Approximate values: calculated results with some random noise added.

Going by approximate r²SCAN, the lowest energy found relative to the nearest pair (charge +2, 3.83 Å apart) for the F_{O}–Hf_{In} pair in bixbyite In2O3 (Ia-3, #206) should be about 0.0 eV.
For the F_{O}–Y_{Hf} pair in zircon-type HfO4Si, the lowest energy found relative to the nearest pair (charge 0, 4.04 Å apart) expected from approximate r²SCAN is 0.23 eV.
With exchange and correlation described by approximate PBE0, the binding energy (positive if they attract) (Sr_Hf(0) + Ti_Hf(0) → Sr_Hf–Ti_Hf(0)) for the Sr_{Hf}–Ti_{Hf} pair in ordered Hf0.5Zr0.5O2 (Pc, #7, ordered alloy phase) (remark: the host may rearrange around Sr_Hf–Ti_Hf(0)) is 0.68 eV.
Applied to molybdenum mononitride in contact with 3C-SiC(100) (remark: this method failed its lab check), approximate r2SCAN with HSE06 band edges gives the hole barrier as about 2.1 eV.
Estimated metastable transition level above valence band (-1/-2) for Hf on Al's site next to Si on Al's site in α-Al2O3 (R-3c) (approximate r²SCAN): 5.93 eV.
